ML estimates

We ran ML-r²SCAN+rVV10 on H5C4N2OF in Pc and found that its elastic stiffness C13 is 12 GPa.